Surrogate-model predictions for materials that may not exist (not simulated directly)

tetragonal TiKRb2OF5 in I4mm; ML-r2SCAN; CBM effective mass: 22.7 mₑ
cubic ZnCd3Se4 in P-43m, Ni-on-Cd substitution; ML-r2SCAN+rVV10 with HSE06 band edges (remark: further charges may be stable); charge-state transition level (1+/0) referenced to the VBM: 0.24 eV